ML estimates:

Compound  Space group  Theory  Real part of the dielectric function at 633 nm
Al$_2$CIr$_6$  Fm$\bar{3}$m, No. 225  ML-r²SCAN  13.6
Fe$_3$Ge$_5$Sc$_2$  Ibam, No. 72  ML-r²SCAN  7.3